# Output of a DFT surrogate for real and hypothetical materials (not first-principles results)

With ML-r2SCAN, we obtain for CaPuO3 [P21] a conduction-band effective mass of 13.1 m_e.
Calculations on CdInAl3As4Se [Cm] (temperature: 300) with ML-r2SCAN yield a mean κ_lat at 300 K with no phonon–isotope scattering (r2SCAN phonon BTE) of 10.4 W/mK.
With ML-r2SCAN, we obtain for a (100)-oriented surface of ordered Cd0.5Zn0.5O [Pna21] (from the bulk band edges) a valence band maximum below the vacuum level of 5.90 eV.
Calculations on the face-centered cubic Al (111)/cubic SnTe (100) contact with ML-r2SCAN+rVV10 with HSE06 band edges (remark: this method failed a lab check) yield an n-type Schottky barrier of 0.30 eV.
With ML-r2SCAN+U, we obtain for MnP4O12 [P21] a conduction-band effective mass of 10.1 m_e.
Calculations on the (201) surface of LaZn2In2 [Pnma] with ML-r2SCAN yield a surface energy γ of 0.94 J/m².
With ML-r2SCAN, we obtain for amorphous Y41Zr33Hf26 oxide (remark: a learned potential made the glass) a static k value of 20.8.
With ML-HSE06 on a learned potential's paths, we obtain for Ag vacancy diffusion in AgZnInSe3 [Cm] (ion charge: 1, path: the easiest) a migration barrier of 0.72 eV.